Estimates, from a fitted model

For each compound: ML-estimated Debye temperature [K]; ML-estimated formation enthalpy per atom [eV per atom]; ML-estimated total thermal conductivity [W m⁻¹ K⁻¹]
Ce2Al2SiSn 339 -0.67 2.25
DyAs2Ag 257 -0.81 16.8
AlGe2Ti 458 -0.44 28.5
P21/m YbSi4Pt2 308 -0.75 10.1
K2SiTe3 141 -0.79 0.88
V11Sr 340 0.06 10.9
AlHf3CN 429 -1.17 17.5
Ga0.89Dy0.11Bi2 136 -0.13 7.9
Rh1.16Pt4.84 257 0.03 54
MgTm2Ge2 330 -0.80 16.2
NbVSe 345 -0.65 7.1
YbP2Os3 283 -0.60 9.8
IrMnSi 353 -0.58 9.0
NbPTaTiZr 346 -0.71 16.6
Ga4Nb2Hf 387 -0.46 16.4
Cr0.7Ru0.3 476 0.03 10.3
Tl2Sm 169 -0.45 14.3
W4Ga20Te 258 -0.10 4.05
Zr2.5Ni2Sn0.5 311 -0.59 12.1
Co4HoSi6I9 182 -0.49 1.27
InSn2Y 208 -0.53 26.4
NaCaSi2Pd2 299 -0.63 20.1
Bi2NiTi6 303 -0.33 7.4